# Machine-learning estimates for known or invented materials (not first-principles results)

When a film of Mn3Sr on a-Al2O3, interfacial oxygen 7 nm⁻² is calculated with ML-r2SCAN (remark: a learned potential made the glass; this method failed a lab check), the effective work function is 3.43 eV. We ran ML-r²SCAN+rVV10 with HSE06 band edges on single-layer arsenene in contact with Zn (0001) (remark: this method failed a lab check) and found that its electron barrier is 0.64 eV. We ran ML-r2SCAN on GaZn3Ni3 (R-3m, No. 166) and found that its plasma frequency is 5.51 eV. When InAsSe3 (P63mc, No. 186) is calculated with ML-r2SCAN, the shear modulus is 14.0 GPa. We ran ML-HSE06 on Pt2ZnO5 (Cmcm, No. 63) (remark: without LO-TO splitting) and found that its highest zone-center phonon frequency is 753 cm⁻¹. When a Nb2Na6O7(1-10) slab (P-1, No. 2) (from the bulk band edges) is calculated with ML-HSE06, the ionization potential is 2.43 eV. When the (010) surface of YLu4Sc2Ag (Cmmm) is calculated with ML-r2SCAN, the surface energy is 1.10 J/m². When a NiPtSc4(112) slab (I422, No. 97) is calculated with ML-r2SCAN, the work function is 3.28 eV. We ran ML-r2SCAN on K2AgY2P3O12 (I41/acd, No. 142) and found that its electronic permittivity by r2SCAN is 2.95. When the interface between Cu3Au (111) and TeO2 (100) is calculated with ML-r²SCAN+rVV10 with HSE06 band edges, the electron barrier is 1.79 eV. We ran an ML model of a dielectric-dependent hybrid + spin-orbit coupling on K0.5Na0.5NbO3/Ba0.5Sr0.5GeO3 on K0.5Na0.5NbO3(001) (remark: this method failed a lab check) and found that its electron barrier from the first layer into the second is -1.21 eV. We ran ML-r²SCAN+D4 on V2MgO6 (C2/m, No. 12) and found that its bulk modulus is 74 GPa. We ran ML-r2SCAN on Bi2Ag9Y3Ba4 (Fm-3m, No. 225) and found that its plasma frequency is 2.55 eV. When ZnAgZr2 (Fm-3m, No. 225) is calculated with ML-r2SCAN, the plasma frequency is 3.76 eV. When neutral V_Ti in Ti2MgO5 (Cmcm, No. 63) (Ti-rich) is calculated with ML-r2SCAN, the formation energy is 13.69 eV. We ran ML-HSE06 on a K2Cu(H2As2O7)2·2H2O(010) slab (P-1, No. 2) (from the bulk band edges) and found that its ionization potential is 7.81 eV.